Estimates, from a fitted model

# ML-estimated bulk modulus [GPa]; ML-estimated Debye temperature θ_D [kelvin]; ML-estimated thermal conductivity [W/(m K)]; ML-estimated highest zone-centre phonon frequency [wavenumbers]; ML-estimated elastic modulus [GPa]
Tb2CdSi2 | 86 344 15.7 333 146
TmCrP3 (Pbcm, No. 57) | 121 413 4.99 453 172
Ca2As2O7 | 92 461 3.92 960 116
As0.71Sb1.29O3 | 23.4 246 1.64 784 41.5
ordered TeSi0.75Sn0.25 | 30.4 194 1.34 356 39.6
AsOs2 (P4/nmm, No. 129) | 270 331 11.2 277 267
Sn0.95Ge0.05Te | 37.7 196 2.18 55.8 57
Zr3Si0.67Ge0.33C2 | 166 572 23.4 619 285